| compound | space group | system | theory | remark | result |
|---|---|---|---|---|---|
| GaAs/AlAs0.8125P0.0625Sb0.125 heterojunction grown on GaAs(001) | - | - | ML-HSE06 with spin–orbit coupling | this method failed a lab check | electron barrier from the first layer into the second layer 0.02 eV |
| IrO(OH) bilayer | - | - | ML-r2SCAN+rVV10 | this method failed a lab check | work of separation 0.774 J/m^2 |
| O11 Sr2 Y6 | Pnnm | - | ML-r2SCAN0 | - | ε_s 14.6 |
| CsO_x-inserted amorphous SiO2/HfO2 at a cation dose of 3.6×10¹⁴ cm⁻² | - | - | ML-DFT (r2SCAN) | a learned potential made the glass; this method failed a lab check; the HfO2 is largely crystalline | threshold-voltage change (ΔV_TH) -2.185 V |
| interface between crystalline NiW and amorphous HfO2, interfacial oxygen 2 nm⁻² | - | - | ML-DFT (r2SCAN) | a learned potential made the glass; this method failed a lab check | effective workfunction Φ_eff 4.36 eV |
| CaMn on amorphous Al2O3 with 7 O/nm² between them | - | - | ML-DFT (r2SCAN) | a learned potential made the glass | unrelaxed W_sep 2.32 J/m^2 |
| Nd3GaAl3Ge2 | P4mm | (112) surface | ML-DFT (r2SCAN) | - | work function Φ 3.79 eV |
| Tc3Si on amorphous HfO2 | - | - | ML-DFT (r2SCAN) | a learned potential made the glass; this method failed a lab check | effective workfunction Φ_eff 4.12 eV |
| AlN | P63mc | C on N's site | ML-DFT (r2SCAN) | further charges may be stable | (0/1−) charge transition level above the VBM 1.76 eV |
| amorphous Si54Al40Sc6 oxynitride with 24% N | - | - | ML-DFT (r2SCAN) | a learned potential made the glass | estimated gap with tail states 3.33 eV |
| Y2MgTe4 | C2/m | - | ML-hybrid DFT (HSE06) | - | ε_∞ 7.50 |
| Ba2 Bi2 O5 | P21/m | - | ML-DFT (r2SCAN) | without LO-TO splitting | maximum zone-center phonon frequency (no LO-TO splitting) 647 cm-1 |
| amorphous Y39Zn31Pb22La8 oxide | - | - | ML-r2SCAN+rVV10 | a learned potential made the glass | formation energy per atom (E_form) -2.68 eV atom⁻¹ |
| Ag2MnGeS4 | Pna21 | neutral S vacancy, S-rich | ML-DFT (r2SCAN) | - | E_form 1.95 eV |
| YGa2 on AlAs(001) | - | - | ML-r2SCAN with HSE06 band edges | this method failed a lab check | electron barrier height 0.58 eV |
| As2 O9 Zn4 | P21/c | Al_Zn defect, optimal growth conditions for forming the defect | ML-r2SCAN with HSE06 band edges | further charges may be stable | midgap formation energy -0.21 eV |